Learned estimates of DFT results for materials that may not exist (not simulated directly)

We ran ML-HSE06 with spin–orbit coupling on the interface of Zn0.3125Cd0.6875Se with In0.125Ga0.875As0.4375Sb0.5625 on a (001) InP substrate (remark: this method failed a lab check) and found that its conduction band discontinuity ΔE_c (positive if higher in In0.125Ga0.875As0.4375Sb0.5625) is 0.32 eV.

When non-crystalline Y0.75Si0.25O1.35N0.18 is calculated with ML-HSE06 (remark: a learned potential made the glass), the predicted gap with tail states is 4.36 eV.

When the interface of KTaO3 with Sr0.5Ca0.5TiO3 on a (001) SrTiO3 substrate is calculated with an ML model of a dielectric-dependent hybrid with spin–orbit coupling (remark: this method failed a lab check), the valence band discontinuity ΔE_v (positive if higher in KTaO3) is -0.41 eV.

We ran ML-r2SCAN+rVV10 with HSE06 band edges on the Ca3BiN(110) (Pm-3m)/Cu3TaTe4(110) (P-43m) heterojunction and found that its valence band discontinuity ΔE_v (positive if higher in Ca3BiN) is 1.32 eV.

When the O–Be antisite pair in hexagonal BeO (beryllium oxide) in P6_222 (charge: 0) is calculated with ML-r²SCAN, the total energy change on exchanging the positions of two nearby atoms is 10.49 eV.

When a neutral Mg vacancy in Ca2MgMn2Pd15 in P21/m (Mg-rich) is calculated with ML-r²SCAN, the ΔE_f is 3.29 eV.

When the CaF2(111) (Fm-3m)/Ge2As2Te5(0001) (P-3m1) heterojunction is calculated with ML-r2SCAN+rVV10 with HSE06 band edges, the valence band discontinuity ΔE_v (positive if higher in CaF2) is -4.91 eV.

We ran ML-r2SCAN with hybrid band edges on a 1L-WSe2 channel with an amorphous Hf0.7Nd0.3O1.85 dielectric (remark: a learned potential made the glass; this method failed a lab check; 4f levels left out) and found that its conduction band discontinuity ΔE_c (positive if higher in Hf0.7Nd0.3O1.85) is 2.18 eV.

We ran ML-r²SCAN on tetragonal Zr4MnCu intermetallic in I422 and found that its predicted band gap is 0.00 eV.

We ran ML-r2SCAN+rVV10 with HSE06 band edges on Fddd TiSi2(010) on I4/mmm Sr4As2O(001) (remark: this method failed a lab check) and found that its Schottky barrier to the conduction band is 0.44 eV.

We ran ML-r²SCAN on amorphous SiO2/HfO2 with an oxide layer of Gd, at 10.9×10¹⁴ cations/cm² (remark: a learned potential made the glass; this method failed a lab check; the HfO2 is largely crystalline) and found that its change in threshold voltage is -0.446 V.

When monoclinic Ba2GaF (barium gallium fluoride) in P2_1/m is calculated with ML-r2SCAN+rVV10, the predicted band gap is 0.00 eV.

We ran ML-r2SCAN+rVV10 on the (001) surface plane of tetragonal MnMgTe2 (manganese magnesium telluride) in P-4m2 (from the bulk band edges) and found that its ionization energy is 6.87 eV.

We ran ML-r²SCAN on Ge(111) with a ScPd2Ga overlayer and found that its interfacial energy is 0.29 J/m2.

When monoclinic CoHoO6Sb in C2 is calculated with ML-r2SCAN+U, the hole effective mass is 4.9 m_0.

We ran ML-r2SCAN+rVV10 on Pm-3m LaCd(100) on P-4m2 Si3Ge(110) [diamond structure (100)] (remark: this method failed a lab check) and found that its W_sep is 2.80 J/m2.

We ran ML-r2SCAN+rVV10 with HSE06 band edges on Sn on In's site in InGaAs2 in P-4m2 (remark: further charges may be stable) and found that its ε(+1/0) − E_v is 0.69 eV.

When an Ag(111) contact to 1L-GaTe is calculated with ML-r2SCAN+rVV10 with HSE06 band edges (remark: this method failed a lab check), the Schottky barrier to the conduction band is 0.42 eV.

We ran ML-r²SCAN on a neutral missing N atom (v_N) in monoclinic N2SSe2Y4 in C2/m (N-rich regime) and found that its ΔE_f is 3.62 eV.

We ran ML-r2SCAN+D3 on non-crystalline Se84Sb16 (remark: a learned potential made the glass) and found that its formation energy is 0.02 eV atom⁻¹.

When triclinic Cd4FeKSe3Te3 in P-1 is calculated with ML-r2SCAN+rVV10, the hole effective mass is 1.33 m_0.

We ran ML-r2SCAN+rVV10 with HSE06 band edges on the Ta(110)/BN(0001) (layered boron nitride structure) interface and found that its Schottky barrier to the conduction band is 3.27 eV.

When LaAl0.75Sc0.25O3/Ba0.5Sr0.5TiO3 on Ba0.5Sr0.5Sn0.5Ge0.5O3(001) is calculated with an ML model of a dielectric-dependent hybrid with spin–orbit coupling (remark: this method failed a lab check), the conduction band discontinuity ΔE_c (positive if higher in Ba0.5Sr0.5TiO3) is -2.45 eV.

When an Os(10-10) contact to 1L-ZrS3 is calculated with ML-r2SCAN+rVV10, the rigid work of separation is 4.11 J/m2.

When Sn2BRu4C3 in P-62c is calculated with ML-r2SCAN+rVV10, the heat of formation is -0.01 eV atom⁻¹.

When the interface of β-Al1.25Ga0.75O3 with β-Al0.5In0.25Ga1.25O3 on a (−201) β-Al0.5In0.25Ga1.25O3 substrate is calculated with an ML model of a dielectric-dependent hybrid with spin–orbit coupling (remark: this method failed a lab check), the valence band discontinuity ΔE_v (positive if higher in β-Al1.25Ga0.75O3) is -0.40 eV.

When Pnma MgB4(100) on R-3m Bi2Se3(0001) is calculated with ML-r2SCAN+rVV10 with HSE06 band edges, the valence band discontinuity ΔE_v (positive if higher in MgB4) is 1.76 eV.

We ran ML-r²SCAN on monoclinic Sr2Zn3Se2 (strontium zinc selenide) in C2/m and found that its heat of formation is -1.04 eV atom⁻¹.

We ran ML-r2SCAN with HSE06 band edges on a Cr-on-Sc substitution (Cr_Sc) in orthorhombic ScNbO4 (scandium niobium oxide) in Pnc2 (remark: further charges may be stable) and found that its ε(+1/0) − E_v is 1.88 eV.

We ran ML-r2SCAN+rVV10 on a Sb(01-12) contact to 1L-GeSe and found that its rigid work of separation is 0.43 J/m2.

We ran an ML model of a learned potential on non-crystalline SiO2-Y2O3 (30.7 mol% Y2O3, balance SiO2) and found that its density is 3.74 g/cm³.

We ran ML-r2SCAN+rVV10 on rhombohedral Li4BaAs2 (lithium barium arsenide) in R-3m (temperature: 300) and found that its lattice contribution to the thermal conductivity at 300 K (directional average, single isotope per element, r2SCAN + BTE) is 3.21 W/m·K.